According to ML-r2SCAN+U, La2MgFeO6 (C2/m) (for T = 300 K) has an isotopically pure lattice thermal conductivity of 3.14 W/(m K). At the ML-DFT (r2SCAN) level, zinc hydroxide fluoride (Pnma) (for T = 300 K) shows an isotopically pure lattice thermal conductivity of 4.0 W/(m K). At the ML-DFT (r2SCAN) level, ZnHf2Zr3Nb2O16 (P1) (temperature: 300) shows a mean lattice thermal conductivity with one isotope of each element at 300 K by the Boltzmann equation in r2SCAN of 2.98 W/(m K). At the ML-DFT (r2SCAN) level, EuBi2O4I (P4/mmm) (for T = 300 K) shows an isotopically pure lattice thermal conductivity of 6.2 W/(m K). At the ML-r2SCAN+rVV10 level, CdZnSe2 (R3m) (for T = 300 K) shows an isotopically pure lattice thermal conductivity of 5.8 W/(m K). According to ML-DFT (r2SCAN), Pb4Hf2Sb2O13 (C2221) (temperature: 300) has a mean lattice thermal conductivity with one isotope of each element at 300 K by the Boltzmann equation in r2SCAN of 0.99 W/(m K). According to ML-r2SCAN+U, AgYO2F2 (P2/m) (for T = 300 K) has an isotopically pure lattice thermal conductivity of 6.3 W/(m K). At the ML-DFT (r2SCAN) level, CaCu2SiS4 (I-42m) (at 300 K) shows an isotopically pure lattice thermal conductivity of 1.52 W/(m K).